Neither calculated nor measured, every value below is a machine-learned model's estimate of what the named method would find. Some random noise has been added.

For HfSiO4 (I41/amd) with C at a site normally held by Hf sitting right next to the La-on-Si substitution, the neutral complex binding energy at the ML-HSE06 level of theory is 1.21 eV.
Evaluating the neutral binding energy (referenced to the two isolated neutral defects, positive if pairing is favoured) for the first-neighbour pair formed by a single Ti interstitial and an interstitial Sc atom in HfO2 (Pca21) with ML-HSE06 gives -0.23 eV.
Based on ML-HSE06, the binding energy (energy released when two neutral defects form a neutral pair) for Nb occupying one Ga site and an empty O lattice site on neighbouring sites in InGaZnO4 (P2/m) is estimated at -0.2 eV.
The ML-HSE06 value of the binding energy (cost of moving the two defects far apart, all species neutral) for the first-neighbour pair formed by Na at an interstitial site and the Ta_i defect in SiC (F-43m) is 1.92 eV.
For the Al interstitial and interstitial Ta side by side in bulk 2H-WS2, ML-HSE06 gives the pair stabilization energy (energy saved by combining two neutral defects into a neutral complex) as about 0.2 eV.
The table lists the ML-HSE06 binding energy (neutral pair relative to its separate neutral parts, positive if bound) for H occupying one O site immediately neighbouring substitutional C on the Zr site in ZrSiO4 (I41/amd) as about 1.0 eV.
Note on substitutional Sn on the W site and the Mn_W substitutional defect on neighbouring sites in monolayer WS2: binding energy (drop in energy from two distant neutral defects to one neutral pair) with ML-HSE06 is 1.31 eV.
The table lists the ML-HSE06 neutral-pair binding energy for Pt at a site normally held by In and the Fe_In substitutional defect on neighbouring sites in In0.5Ga0.5As, with In and Ga in alternate (001) planes (the real alloy is mostly random) as about 0.2 eV.
The table lists the ML-HSE06 defect binding energy (pair and separate parts all uncharged, positive means bound) for litharge-type SnO with a single Al atom replacing Sn sitting right next to the Pd_Sn substitutional defect as 0.33 eV.
